{"formula": "YKO2", "sg": "P63/mmc, hexagonal", "xc": "ML-r2SCAN, quasi-harmonic to first order", "average linear CTE at room temperature (r2SCAN) [ppm/°C]": 12.4}
{"formula": "Y4ZnS3", "sg": "R-3m, rhombohedral", "xc": "ML-evGW0", "estimated energy band gap [eV]": 0.20}
{"formula": "Y2RhZn3", "sg": "Cm", "xc": "ML-DFT-r2SCAN", "E_f [eV per atom]": -0.56}
{"formula": "LaTaSeIr2", "sg": "I-4m2, tetragonal", "xc": "ML-DFT-r2SCAN", "bulk modulus [GPa]": 142}
{"formula": "Lu6Hf6Sc5N15", "sg": "I-4m2, tetragonal", "xc": "ML-DFT-r2SCAN", "estimated energy band gap [eV]": 0.00}
{"formula": "a-Zr0.43Y0.32Ge0.25OxNy (N/(N+O) = 0.5)", "xc": "ML-r2SCAN+rVV10", "remark": "a learned potential made the glass", "elastic modulus [GPa]": 125}
{"formula": "Ca3Ti2O7(100) on InP(100)", "xc": "ML-r2SCAN+rVV10 with HSE06 band edges", "valence band discontinuity ΔE_v (positive if higher in Ca3Ti2O7) [eV]": -2.40}
{"formula": "SnO2(101) grown on Ge2As2Te5(0001)", "xc": "ML-r2SCAN+rVV10", "remark": "this method failed a lab check", "work of separation [J/m2]": 0.44}
{"formula": "Tb2Rh2Ge", "sg": "C2/c, monoclinic", "xc": "ML-DFT-r2SCAN", "electron-phonon resistivity at 300 K [μΩ-cm]": 93}
{"formula": "SnGeTe4", "sg": "Pa-3, cubic", "xc": "ML-r2SCAN+rVV10", "estimated energy band gap [eV]": 0.05}
{"formula": "NiSnBiSe3", "sg": "P-4m2, tetragonal", "xc": "ML-r2SCAN+rVV10", "E_f [eV per atom]": -0.31}
{"formula": "SrMg2Sb2(10-11) grown on Si(111)", "xc": "ML-r2SCAN+rVV10", "remark": "this method failed a lab check", "work of separation [J/m2]": 1.27}
{"formula": "VAu2 on GaN(10-10)", "xc": "ML-DFT-r2SCAN", "interface energy [J/m2]": 1.17}
{"formula": "niobium trisulphide", "sg": "P21/c, monoclinic", "case": "point defect H_i, under the most favorable growth conditions for the defect", "xc": "ML-r2SCAN+rVV10 with HSE06 band edges", "remark": "further charges may be stable", "defect formation enthalpy with the Fermi energy at midgap [eV]": 1.35}
{"formula": "Cs4FeTe3", "sg": "P-4m2, tetragonal", "xc": "ML-DFT-r2SCAN", "estimated energy band gap [eV]": 0.99}
{"formula": "GaYN2", "sg": "Pbcm, orthorhombic", "case": "Y diffusing interstitially, ion charge: 3, path: the easiest", "xc": "ML-r2SCAN on a learned potential's paths", "migration energy ΔE_m [eV]": 1.30}
{"formula": "Mg2GeZrN4", "sg": "P2/m", "xc": "ML-DFT-r2SCAN", "bulk modulus [GPa]": 193}
{"formula": "TaMn28", "sg": "I-43m, cubic", "xc": "ML-DFT-r2SCAN", "estimated energy band gap [eV]": 0.00}
{"formula": "HgZn4Se5", "sg": "I-4, tetragonal", "xc": "ML-DFT-HSE06", "estimated energy band gap [eV]": 1.78}
{"formula": "BaHf0.5Ge0.5O3/LaScO3 heterojunction on KTaO3(001)", "xc": "an ML model of a dielectric-dependent hybrid + SOC", "remark": "this method failed a lab check", "conduction band discontinuity ΔE_c (positive if higher in LaScO3) [eV]": 0.13}
{"formula": "Sc8SiTe4Se3", "sg": "R-3m, rhombohedral", "case": "(0001) surface plane", "xc": "ML-r2SCAN+rVV10", "specific surface energy [J/m2]": 1.09}
{"formula": "TiC(100)/CdCl2(0001) stack, lattice match 2", "xc": "ML-r2SCAN+rVV10 with HSE06 band edges", "remark": "this method failed a lab check", "E_c − E_F at the interface [eV]": 0.51}
{"formula": "Pd2Ga/CdTe(001) Schottky junction", "xc": "ML-DFT-r2SCAN", "interface energy [J/m2]": 0.82}
{"formula": "Sm2Ru3Sn5", "sg": "I-43m, cubic", "xc": "ML-DFT-r2SCAN", "E_f [eV per atom]": -0.50}